Surrogate-model predictions

According to estimated r²SCAN+rVV10, Si3Ge(210) [diamond structure (310)] with a TiAl(001) overlayer (remark: this method failed a lab check: work of separation) has a work of separation W_sep of 3.81 J/m².
According to estimated r²SCAN+rVV10, V3Si(110) with a ZrRu(100) overlayer has a work of separation W_sep of 5.47 J/m².